Machine-learning estimates, not calculations

Ag₂O (100) on a Ba₂ZrO₄ (001) substrate
functional: ML-predicted r2SCAN+rVV10
work of separation: 1.34 J/m2

Nb (110) on a NdGa₂ (0001) substrate
functional: ML-predicted r2SCAN+rVV10
work of separation: 3.26 J/m2

P6222 NbSi2(0001) on Fm-3m SrS(100)
functional: ML-predicted r2SCAN+rVV10
remark: this method failed a lab check: work of separation
work of separation: 1.14 J/m2

I4/mmm In(001) on Fm-3m GeTe(110)
functional: ML-predicted r2SCAN+rVV10
remark: this method failed a lab check: work of separation
work of separation: 0.66 J/m2

MoC (112̄0) on a TaN (112̄0) [P6̄m2] substrate
functional: ML-predicted r2SCAN+rVV10
work of separation: 7.04 J/m2

HoTl (110) on a rhombohedral LaAlO₃ (101̄4) substrate
functional: ML-predicted r2SCAN+rVV10
remark: this method failed a lab check: work of separation
work of separation: 2.08 J/m2

Pnma PdSi(101) on Fm-3m CoSi2(111)
functional: ML-predicted r2SCAN+rVV10
work of separation: 2.28 J/m2

Ta₂B (001) on an InGaP₂ (100) [zincblende (110)] substrate
functional: ML-predicted r2SCAN+rVV10
remark: this method failed a lab check: work of separation
work of separation: 3.2 J/m2

Sc₅Si₃ (0001) on a KHoS₂ (0001) substrate
functional: ML-predicted r2SCAN+rVV10
remark: this method failed a lab check: work of separation
work of separation: 1.21 J/m2

A15 W (110) on a NbPd₃ (101) substrate
functional: ML-predicted r2SCAN+rVV10
work of separation: 5.74 J/m2

Al3Sc(111) on BN(0001) (layered boron nitride structure)
functional: ML-predicted r2SCAN+rVV10
remark: this method failed its lab check
work of separation: 0.33 J/m2

ScPt₃ (100) on an Ag₃AsS₄ (010) substrate
functional: ML-predicted r2SCAN+rVV10
remark: this method failed a lab check: work of separation
work of separation: 2.09 J/m2

BeS (100) on a Ba₂ZnAs₂ (010) substrate
functional: ML-predicted r2SCAN+rVV10
work of separation: 1.47 J/m2

corundum-structured In₂O₃ (011̄2) covered by Ta (110)
functional: ML-predicted r2SCAN+rVV10
remark: this method failed a lab check: a work of adhesion's change between two substrates
work of separation: 3.67 J/m2

F-43m BAs(110) on Pa-3 PtAs2(110)
functional: ML-predicted r2SCAN+rVV10
work of separation: 1.99 J/m2

PtCoO₂ (112̄0) on a ZnTiO₃ (0001) substrate
functional: ML-predicted r2SCAN+rVV10
remark: this method failed a lab check: work of separation
work of separation: 1.33 J/m2